Approximate values from a learned model:

Calculations on the point defect Cu_{V} in hafnium vanadate (Pa3̄, cubic) (in the growth that favours it most) with ML-r²SCAN with HSE06 band edges (remark: further charges may be stable) yield a formation energy with Fermi level in mid gap of 3.88 eV.